Estimated by a model fitted to DFT

Crystal  Theory  Remark  Ideal work of separation [J/m²]
LaP(100) covered by orthorhombic SrZrO3(010)  ML-r2SCAN+rVV10  -  1.92
CuAl(001) covered by Na(111)  ML-r2SCAN+rVV10  -  1.46
I41md TaAs(001) on Pca21 HfO2(100)  ML-r2SCAN+rVV10  this method failed a lab check: work of separation  1.2
CaMg2Bi2(10-11) covered by Te(10-10)  ML-r2SCAN+rVV10  -  0.38